The numbers that follow are not calculations or measurements: all are machine-learned estimates of what the specified method would give. Some random noise has been added.

This section concerns the first-neighbour pair formed by one vanadium atom in place of a host Ge atom and the Be-on-Si substitution in SiGe (F-43m), whose neutral-pair binding energy (positive when the pair is more stable than its separate neutral parts) in ML-HSE06 is about 0.87 eV.
Modelling Pd(001) deposited over 9.0 atoms/nm² of C on Sr-ended SrHfO3(101) (orthorhombic perovskite structure) (remark: not checked against measurements) with ML-r2SCAN, one finds that the separation energy per unit area (after relaxation, impurity kept on the side that minimizes the energy) is about 1.1 J/m².
The ML-r2SCAN functional places the best-site segregation energy for the Be_Ge substitutional defect at the junction of amorphous Al2Si2O7 and Ge(001) (remark: an idealized interface; a learned potential made the glass) at -2.6 eV.
Evaluating the pair binding energy (energy of the isolated neutral defects minus that of the neutral pair) for the first-neighbour pair formed by a single O atom replacing Ge and interstitial Pd in SiGe, ordered as zinc blende (the real alloy is random) with ML-HSE06 gives 2.3 eV.
With exchange and correlation described by ML-HSE06, the pair dissociation energy (energy needed to split the neutral pair into isolated neutral defects) for one H atom in place of a host Mo atom directly beside Si on the Mo sublattice in monolayer MoTe2 is 1.1 eV.
The value we adopt for the ML-r2SCAN+rVV10 relaxed separation energy per unit area of an interface holding Si at 0.58 monolayer coverage between Au(111) and SnO2(110) (rutile structure) (remark: this method failed a lab check: a work of adhesion's change between two substrates) is 2.30 J/m².
The ML-r2SCAN value of the segregation energy (energy change on moving the dopant from inside the semiconductor to its most stable interface site) for Fe at an interstitial site in the interfacial region of NbGe2 (CrSi2 type)/Si(001) (remark: an idealized interface) is -2.3 eV.
For the relaxed work of separation of a film of Bi(0001) on Mo-ended MoB2(0001) (rhombohedral MoB2 structure) with 7.2 Zr atoms per square nanometre at the interface (remark: this method has passed no lab check, and failed one on pairs that react), ML-r2SCAN+rVV10 yields 2.7 J/m2.
What does ML-HSE06 give for the neutral-pair binding energy (positive when the pair is more stable than its separate neutral parts) of F substituting for O paired with an interstitial Hf atom at nearest-neighbour distance in β-Ga2O3? -1.3 eV.
